monoclinic CdC2O5 (space group Cm, #8) by ML-HSE -> predicted band gap 5.5 eV
triclinic Sr2CoPtO6 (space group P-1, #2) by ML-HSE -> predicted band gap 0.3 eV
monoclinic Ba2SrB3O3As3 (space group Cc, #9) by ML-HSE -> predicted band gap 2.0 eV
rhombohedral Si2ThSe4S2 (space group R3m, #160) by ML-HSE06+D3 -> predicted band gap 2.2 eV